(001) CCo2IrMg surface in P4/mmm / ML-r²SCAN / E_vac − EF 4.28 eV
RuSi in P2_13, P-for-Si substitution, in the growth that favours it most / ML-r2SCAN with HSE06 band edges (remark: further charges may be stable) / formation energy for EF in the middle of the band gap 0.53 eV